Estimates for ideal, clean interfaces

| Crystal | Method | Remark | Work of separation per unit area [J/m²] |
|---|---|---|---|
| R-3m LiPb(10-11) on P42/mnm GeO2(100) | ML-estimated r2SCAN+rVV10 | this method failed a lab check: work of separation | 1.2 |
| film of AlB2-type YSi2(10-11) on orthorhombic Sr2Sn(001) | ML-estimated r2SCAN+rVV10 | this method failed a lab check: work of separation | 1.1 |
| film of monoclinic PbTi3O7(001) on hexagonal Si3N4(0001) | ML-estimated r2SCAN+rVV10 | - | 2.4 |
| P6/mmm TaB2(10-11) on Pm-3m TiTc(110) | ML-estimated r2SCAN+rVV10 | - | 4.8 |
| film of monoclinic PbTi3O7(100) on cubic GeTe(110) | ML-estimated r2SCAN+rVV10 | - | 0.4 |
| film of cubic LaRh2(110) on cubic DyH2(110) | ML-estimated r2SCAN+rVV10 | - | 2.5 |
| film of cubic TiC(100) on tetragonal NbPd3(101) | ML-estimated r2SCAN+rVV10 | - | 3.1 |
| film of tetragonal MoSi2(101) on orthorhombic SrCaGe(101) | ML-estimated r2SCAN+rVV10 | this method failed a lab check: work of separation | 1.9 |
| film of orthorhombic Pt3Ge2(100) on trigonal ZrSe2(0001) | ML-estimated r2SCAN+rVV10 | this method failed a lab check: work of separation | 1.1 |
| film of fcc Pd(100) on cubic LaCd(100) | ML-estimated r2SCAN+rVV10 | - | 4.5 |
| film of orthorhombic YFeO3(100) on tetragonal CsAuCl3(112) | ML-estimated r2SCAN+rVV10 | - | 0.7 |
| film of cubic YPd3(111) on hexagonal Co(0001) | ML-estimated r2SCAN+rVV10 | - | 3.1 |
| film of bcc Ta(110) on orthorhombic W2C(101) | ML-estimated r2SCAN+rVV10 | - | 5.1 |
| film of fcc Co(110) on cubic ScNiBi(110) | ML-estimated r2SCAN+rVV10 | this method failed a lab check: work of separation | 2.9 |
| film of HfO2(010) [Pbca] on rhombohedral BaSnF6(10-10) | ML-estimated r2SCAN+rVV10 | - | 1.6 |
| film of hexagonal LaGa2(0001) on orthorhombic Ag3AsS4(010) | ML-estimated r2SCAN+rVV10 | this method failed a lab check: work of separation | 3.1 |
| film of tetragonal Zr3Te(110) on tetragonal ZnF2(100) | ML-estimated r2SCAN+rVV10 | this method failed a lab check: work of separation | 2.9 |
| film of rhombohedral LiPb(10-11) on tetragonal AgYTe2(100) | ML-estimated r2SCAN+rVV10 | this method failed a lab check: work of separation | 0.6 |
| film of cubic ScS(100) on hexagonal AlN(11-20) | ML-estimated r2SCAN+rVV10 | this method failed a lab check: work of separation | 2.4 |
| film of orthorhombic Cu3Ge(001) on C15 ZrW2(100) | ML-estimated r2SCAN+rVV10 | - | 3.8 |
| film of cubic LaPt2(111) on tetragonal MgF2(101) | ML-estimated r2SCAN+rVV10 | this method failed a lab check: work of separation | 1.1 |
| film of hexagonal Ru(0001) on orthorhombic Y3GaO6(110) | ML-estimated r2SCAN+rVV10 | this method failed a lab check: work of separation | 1.2 |
| film of hexagonal V2AlC(0001) on tetragonal CoPt(001) | ML-estimated r2SCAN+rVV10 | - | 5.5 |
| film of CsCl-type TmTl(111) on trigonal MgI2(0001) | ML-estimated r2SCAN+rVV10 | this method failed a lab check: work of separation | 0.5 |
| film of tetragonal V3B2(201) on rock-salt LiH(100) | ML-estimated r2SCAN+rVV10 | this method failed a lab check: work of separation | 1.6 |
| film of orthorhombic Pd2B(010) on rhombohedral InF3(01-12) | ML-estimated r2SCAN+rVV10 | this method failed a lab check: work of separation | 1 |
| Pm-3m ScAl3(110) on P-3m1 CaCd2Sb2(0001) | ML-estimated r2SCAN+rVV10 | this method failed a lab check: work of separation | 1.5 |
| film of hexagonal Co(10-11) on tetragonal CoGa3(001) | ML-estimated r2SCAN+rVV10 | - | 3.3 |
| film of Chevrel-phase Mo3Te4(10-11) on cubic ThN(100) | ML-estimated r2SCAN+rVV10 | - | 1.7 |
| Fm-3m SrSe(100) on P213 RuSi(100) | ML-estimated r2SCAN+rVV10 | - | 1 |
| P6/mmm TiB2(0001) on P-421m BaS3(100) | ML-estimated r2SCAN+rVV10 | this method failed a lab check: work of separation | 4.5 |
| film of hexagonal CdSe(0001)A on hexagonal BN(0001) | ML-estimated r2SCAN+rVV10 | - | 0.2 |